# ML estimates for possibly hypothetical materials (not simulated directly)

Q: What does ML-r2SCAN meta-GGA give for YbPtRhAl in Pnma, orthorhombic?
A: The shear modulus is 45.5 GPa.

Task: estimate the ML-rev-vdW-DF2 result for InTe$_3$ in Cmcm, orthorhombic.
Answer: formation energy -0.15 eV per atom